ML estimates for materials that may not exist (not calculations)

1. boron in aluminum at 400 K: ML-DFT (r2SCAN) segregation free energy at grain boundaries (ΔF<sub>seg</sub>) -0.88 eV
2. potassium in hexagonal close-packed cobalt at 850 K: ML-DFT (r2SCAN) segregation free energy at grain boundaries (ΔF<sub>seg</sub>) -1.71 eV
3. As in Pd at 500 K: ML-DFT (r2SCAN) segregation free energy at grain boundaries (ΔF<sub>seg</sub>) -0.68 eV
4. iron in ruthenium at 900 K: ML-DFT (r2SCAN) segregation free energy at grain boundaries (ΔF<sub>seg</sub>) -0.29 eV
5. sulfur in hexagonal close-packed cobalt at 500 K: ML-DFT (r2SCAN) segregation free energy at grain boundaries (ΔF<sub>seg</sub>) -0.98 eV
6. fluorine in palladium at 400 K: ML-DFT (r2SCAN) segregation free energy at grain boundaries (ΔF<sub>seg</sub>) -0.76 eV
7. lanthanum in nickel at 400 K: ML-DFT (r2SCAN) segregation free energy at grain boundaries (ΔF<sub>seg</sub>) -2.19 eV
8. rhodium in aluminum at 750 K: ML-DFT (r2SCAN) segregation free energy at grain boundaries (ΔF<sub>seg</sub>) -0.51 eV
9. yttrium in cobalt at 550 K: ML-DFT (r2SCAN) segregation free energy at grain boundaries (ΔF<sub>seg</sub>) -1.52 eV
10. palladium in molybdenum at 700 K: ML-DFT (r2SCAN) segregation free energy at grain boundaries (ΔF<sub>seg</sub>) -1.15 eV
11. fluorine in aluminum at 500 K: ML-DFT (r2SCAN) segregation free energy at grain boundaries (ΔF<sub>seg</sub>) -0.77 eV
12. zinc in nickel at 800 K: ML-DFT (r2SCAN) segregation free energy at grain boundaries (ΔF<sub>seg</sub>) -0.17 eV
13. K in hcp Co at 750 K: ML-DFT (r2SCAN) segregation free energy at grain boundaries (ΔF<sub>seg</sub>) -1.73 eV
14. Ge in Cu at 800 K: ML-DFT (r2SCAN) segregation free energy at grain boundaries (ΔF<sub>seg</sub>) -0.38 eV
15. thallium in aluminum at 850 K: ML-DFT (r2SCAN) segregation free energy at grain boundaries (ΔF<sub>seg</sub>) -0.74 eV
16. antimony in gold at 400 K: ML-DFT (r2SCAN) segregation free energy at grain boundaries (ΔF<sub>seg</sub>) -0.39 eV